Mn6Zn4Ni15Bi10Pt5 (P-3m1); ML-r2SCAN meta-GGA; interband ε2 (5 eV): 8.25
Zr2CuZn2 (C2/m); ML-r2SCAN meta-GGA; width of hyperbolic range: 0.000 eV
LiSc2HfO2Y2 (R-3m); ML-r2SCAN+rVV10; plasmonic quality −ε1/ε2 at 633 nm: 0.16
Mg9Ge2S8 (R3m); ML-r2SCAN+rVV10 and r2SCAN; electron polaron mass: 0.45 m_e